Learned estimates of DFT results for real and hypothetical materials

When Bi2Se2Te in #166 is calculated with ML-r²SCAN+rVV10 and r²SCAN, the binding energy E_pol of a hole polaron is 10 meV.
When BGa3P4 in #215 is calculated with ML-r2SCAN meta-GGA, the binding energy E_pol of a hole polaron is 8 meV.
We ran ML-r2SCAN meta-GGA on Ba2SrSe2S in Pbam and found that its binding energy E_pol of a hole polaron is 74 meV.
When LiSb in #14 is calculated with ML-r²SCAN+rVV10 and r²SCAN, the binding energy E_pol of a hole polaron is 10 meV.